ML estimates for materials that may not exist:

Q: What does ML-r²SCAN give for Be13 Dy1 in Fm-3c?
A: The D(E<sub>F</sub>) is 0.177 per eV per atom.

Task: estimate the ML-r²SCAN result for Ca13Sr2 in P-1.
Answer: D(E<sub>F</sub>) 1.22 per eV per atom

Task: estimate the ML-r²SCAN result for Ag2 La3 Zn7 in R-3m.
Answer: D(E<sub>F</sub>) 0.611 per eV per atom

Task: estimate the ML-r²SCAN result for Ga2 Pd1 Rh1 Sr1 in P4/nmm.
Answer: D(E<sub>F</sub>) 0.429 per eV per atom